A fitted model's guesses for materials that may not exist.

| compound | space group | method | worst-axis ρ_0λ [×10⁻¹⁶ Ω m²] |
|---|---|---|---|
| Ac3Zn2MnO9 | P-3m1 | ML-r²SCAN+U | 74 |
| Mg6W5Au | Cmmm, No. 65 | ML-r²SCAN | 30.0 |
| In5P3Te3 | Cm, No. 8 | ML-r²SCAN | 799 |
| Hf2Ga5B4 | Pbam | ML-r²SCAN | 55 |
| Rh3IrCu2 | Cmm2, No. 35 | ML-r²SCAN | 13.5 |
| NbNiB | P-62m, No. 189 | ML-r²SCAN | 37.8 |
| MnFe3P8 | P4/mmm | ML-r²SCAN | 150 |
| Y5Ir2Bi | I4/mcm, No. 140 | ML-r²SCAN | 30.6 |
| Lu2CuGe2 | P4/mbm, No. 127 | ML-r²SCAN | 22.7 |
| Y7Pd3 | P6_3mc, No. 186 | ML-r²SCAN | 51 |
| La5Pt6 | Cmmm, No. 65 | ML-r²SCAN | 23.3 |
| PtCu2Au3 | C2/m | ML-r²SCAN | 13.4 |
| FeGeTe | Pmn2_1, No. 31 | ML-r²SCAN | 118 |
| BaCrGa2 | R-3m, No. 166 | ML-r²SCAN | 82 |
| Ni5ZnAl4 | P4/mmm, No. 123 | ML-r²SCAN | 9.1 |
| YCoZn2Ga | P4/mmm, No. 123 | ML-r²SCAN | 25.2 |
| LaRh2Si2 | P4/nmm | ML-r²SCAN | 41.2 |
| BaPa7Ni8Sn8 | P-1, No. 2 | ML-r²SCAN | 65 |
| Y2SrN2 | I4/mmm, No. 139 | ML-r²SCAN | 101 |
| Ti3Ni2Al | Pmc2_1, No. 26 | ML-r²SCAN | 64 |
| La2Os5Te4 | Fmmm, No. 69 | ML-r²SCAN | 104 |
| Sr10Hf2Ti3Si10 | C2/m, No. 12 | ML-r²SCAN | 274 |
| Ca5Zn8Rh5Au2 | Cmm2, No. 35 | ML-r²SCAN | 36.7 |
| Ti5NbMn4 | P4/mmm, No. 123 | ML-r²SCAN | 32.0 |